amorphous Ta75Al15Zr10 oxide was studied in ML-r2SCAN+rVV10 (remark: a learned potential made the glass), where its mean coordination of the cations equals 5.52.
amorphous Al53Sc20Si16Ba11 oxide was studied in ML-r2SCAN+rVV10 (remark: a learned potential made the glass), where its mean coordination of the cations equals 4.98.